Estimates for ideal, clean interfaces

Bi(0001) on CeO2(111) (fluorite structure) | estimated r²SCAN+rVV10 (remark: this method failed a lab check: a work of adhesion's change between two substrates) | interface separation energy: 0.38 J m-2
fcc Ni(100) on top of cubic HfRu(111) | estimated r²SCAN+rVV10 | work of separation per unit area: 4.18 J m-2
monoclinic PbTi3O7(100) on top of cubic GeTe(110) | estimated r²SCAN+rVV10 | work of separation per unit area: 0.4 J m-2
bcc Mo(110) on top of orthorhombic W2C(010) | estimated r²SCAN+rVV10 | work of separation per unit area: 5.35 J m-2
cubic Ca(100) on top of tetragonal La2O2Te(102) | estimated r²SCAN+rVV10 (remark: this method failed a lab check: work of separation) | work of separation per unit area: 0.87 J m-2
cubic FeCo(110) on top of rhombohedral RbErS2(10-14) | estimated r²SCAN+rVV10 (remark: this method failed a lab check: work of separation) | work of separation per unit area: 1.46 J m-2
cubic Ir(100) on top of cubic Cu3Au(110) | estimated r²SCAN+rVV10 | work of separation per unit area: 4.49 J m-2
orthorhombic Cu3Ge(001) on top of Heusler Co2MnGe(111) | estimated r²SCAN+rVV10 | work of separation per unit area: 3.53 J m-2
trigonal CaMg2Bi2(0001) on top of orthorhombic CaCl2(100) | estimated r²SCAN+rVV10 | work of separation per unit area: 0.39 J m-2
cubic Nb3Al2C(110) on top of tetragonal FeNi(100) | estimated r²SCAN+rVV10 | work of separation per unit area: 3.89 J m-2
hexagonal Ti2AlC(0001) on top of hexagonal Hf(0001) | estimated r²SCAN+rVV10 | work of separation per unit area: 4.36 J m-2
cubic YMg(111) on top of tetragonal MoSi2(001) | estimated r²SCAN+rVV10 | work of separation per unit area: 2.84 J m-2
trigonal Ti2O(01-11) on top of cubic TmAu(100) | estimated r²SCAN+rVV10 | work of separation per unit area: 2.79 J m-2
orthorhombic HfSi(001) on top of orthorhombic ZrPtGe(001) | estimated r²SCAN+rVV10 | work of separation per unit area: 3.35 J m-2
Pm-3m Pd3Sn(110) on Fm-3m Al(110) | estimated r²SCAN+rVV10 | work of separation per unit area: 4.55 J m-2
fcc Ag(111) on top of rhombohedral GeSb2Te4(0001) | estimated r²SCAN+rVV10 (remark: this method failed a lab check: work of separation) | work of separation per unit area: 0.82 J m-2
P63/mcm Nb5N6(0001) on P6/mmm YCu5(0001) | estimated r²SCAN+rVV10 | work of separation per unit area: 2.7 J m-2
cubic ThN(100) on top of cubic ZrB12(110) | estimated r²SCAN+rVV10 | work of separation per unit area: 3.02 J m-2
Ce(001) bonded to HfO2(001) (baddeleyite structure) | estimated r²SCAN+rVV10 (remark: this method failed a lab check: a work of adhesion's change between two substrates) | interface separation energy: 2.09 J m-2
Fm-3m Co(111) on R-3 NaBiO3(0001) | estimated r²SCAN+rVV10 (remark: this method failed a lab check: work of separation) | work of separation per unit area: 3.65 J m-2
Pm-3m MgPd(100) on P4/nmm BaHI(001) | estimated r²SCAN+rVV10 (remark: this method failed a lab check: work of separation) | work of separation per unit area: 0.76 J m-2
tetragonal CuGaS2(110) on top of rhombohedral RbLuSe2(10-14) | estimated r²SCAN+rVV10 | work of separation per unit area: 0.49 J m-2
Fd-3m MgCu2(100) on Pnma NiSi(011) | estimated r²SCAN+rVV10 | work of separation per unit area: 2.86 J m-2
trigonal MgCl2(0001) on top of 4H SiC(0001)B | estimated r²SCAN+rVV10 | work of separation per unit area: 0.33 J m-2
C15 ZrW2(110) on top of cubic YPo(100) | estimated r²SCAN+rVV10 | work of separation per unit area: 2.45 J m-2
P21/c MoO2(10-1) on I4/mmm Li2CN2(101) | estimated r²SCAN+rVV10 (remark: this method failed a lab check: work of separation) | work of separation per unit area: 0.96 J m-2
bcc Nb(110) on top of orthorhombic Sb2Se3(100) | estimated r²SCAN+rVV10 (remark: this method failed a lab check: work of separation) | work of separation per unit area: 2.73 J m-2
rhombohedral Ba2BiSbO6(10-11) on top of tetragonal CsAgO(100) | estimated r²SCAN+rVV10 | work of separation per unit area: 0.74 J m-2
cubic BAs(110) on top of orthorhombic Ag2SO4(011) | estimated r²SCAN+rVV10 | work of separation per unit area: 1.19 J m-2
Pn-3m SiC2N4(100) on Ibam Ba2ZnAs2(010) | estimated r²SCAN+rVV10 | work of separation per unit area: 0.83 J m-2
Ca(001) bonded to YPO4(100) (zircon type) | estimated r²SCAN+rVV10 (remark: this method failed a lab check: a work of adhesion's change between two substrates) | interface separation energy: 0.97 J m-2
half-Heusler LiAlSi(100) on top of tetragonal InGaAs2(001) [zincblende (100)] | estimated r²SCAN+rVV10 | work of separation per unit area: 2.62 J m-2